Machine-learning estimates:

1. Hf6CdGa8O25 in P-43m: ML-DFT (r2SCAN) ∂E$_{g}$/∂p 39 meV/GPa
2. Fe8Au in I4/mmm: ML-DFT (r2SCAN) imaginary dielectric function ε$_{2}$ (interband only) at 1 eV 28.1
3. amorphous Nb96Ge4 oxide: ML-r2SCAN with HSE06's shift (remark: a learned potential made the glass; this method failed a lab check) refractive index at 633 nm 2.119
4. BaMgTe$_{2}$O$_{6}$ in No. 62, for T = 300 K: ML-r2SCAN+U LTC along the c-axis 0.92 W/mK
5. Mo$_{2}$V$_{4}$HfC$_{3}$ in No. 123: ML-DFT (r2SCAN) colour parameter L* 78.8
6. film of cubic VN(100) on h-YInO$_{3}$(10-10): ML-r2SCAN+rVV10 with HSE06 band edges (remark: this method failed a lab check) p-type barrier height 3.29 eV
7. MgKBr$_{3}$ in No. 2: ML-r2SCAN+rVV10 spin-orbit-corrected formation energy per atom -1.79 eV/atom
8. MoNbK$_{6}$Se$_{8}$ in No. 16: ML-DFT (r2SCAN) magnitude of the hydrostatic piezoelectric strain constant 0.22 pC/N